Estimates, from a fitted model

For each compound: ML-estimated C11 [GPa]; ML-estimated thermal conductivity [W/(m K)]; ML-estimated characteristic Debye temperature [K]
Mo₀.₉₅Fe₀.₀₅, 434 83 452
Ag₀.₉₁Ge₀.₀₉, 131 65 200
CsAl₀.₁Te₁.₉O₆, 180 2.51 323
VRe, 503 74 439
CoCrCu, 239 26.7 441
Mg₀.₇Mn₀.₃, 88 19.6 392
Er₄Cd₄Ge₅, 137 8.2 270
Sn₀.₉Si₀.₁O₂, 324 31.4 562
Rb₃NaCr₂O₈, 56 1.47 271
Y₀.₀₁Gd₀.₉₉AgGe, 146 1.81 290
HfAl₁.₇₇Cu₀.₂₃, 224 18.7 397
PrN₀.₄₇C₀.₄₇, 178 6.1 318
FeHoPd₄, 201 20.6 282
CuCd0.2Cl0.8, 64 0.77 193
LiBrO₃, 67 1.43 322
Ti₀.₅Y₀.₅O₁.₉₀₉, 345 2.66 609
Ca₉Mn₃Cd₃Fe₂O₂₁, 203 1.76 469
Mg₁₇Pt₁₂, 158 53 291
KBr10Ir3, 34.3 0.96 128
ScMn₀.₃₂Cu₀.₀₈Co₁.₄O₄, 286 4.58 552
Ag₀.₉₅Hg₀.₀₅, 130 206 217
Rb₅Cd₂BrCl₈, 34.5 0.81 164
Fe0.8864Ga0.0566O, 244 4.42 471
Dy₂In₃Bi₃S₂O₁₀, 157 1.26 293
CoClF, 92 3.44 278
VCoCu₂, 218 31.9 382
EuTi₀.₅₁Nb₀.₄₉O₃, 314 3.33 487
Ca(BrO3)2, 61 1.96 280
Nb₀.₆₃Cr₀.₃₇, 311 38.6 369
BaTm, 28.0 12.2 129
Ba₀.₉₈Au₀.₀₂, 14.5 9.3 108
Pt0.95Sn0.05, 334 37.2 226